# Learned estimates of DFT results for known or invented materials (not calculations)

* CaAu5/Ga2AsP(001): ML-r2SCAN with HSE06 band edges (remark: this method failed a lab check) E_c − E_F at the interface 0.98 eV
* orthorhombic ZnMgS2 (No. 31): ML-HSEsol ε_inf 4.44
* tetragonal IrSnGa2Hf2Sr (No. 81), (001) facet: ML-r2SCAN work function 2.56 eV
* ScCu2Ga/CdSe(000-1): ML-r2SCAN interfacial energy -0.97 J m⁻²